formula, space group, theory, Young's modulus [GPa]
U₂GaTe, Pm, ML-DFT-PBEsol, 97
Mg₁₄Zr₄NiBi₄, P6̄m2, ML-DFT-PBEsol, 73
MgCdB₂O₅, C2, ML-r2SCAN+U, 114
MgRhSn, Pnma, ML-DFT-r2SCAN, 77